Surrogate-model predictions

## zinc-blende InP (F-43m), I on P's site next to interstitial Li
ML-predicted DFT-HSE06 results
binding energy E<sub>b</sub> (I<sub>P</sub><sup>0</sup> + Li<sub>i</sub><sup>+</sup> → (I<sub>P</sub>–Li<sub>i</sub>)<sup>+</sup>, positive if bound): 0.1 eV

## bixbyite In2O3 (Ia-3), Cl on O's site next to Ga on In's site
ML-DFT-HSE06 results
binding energy E<sub>b</sub> (neutral defects, positive if bound): 0.41 eV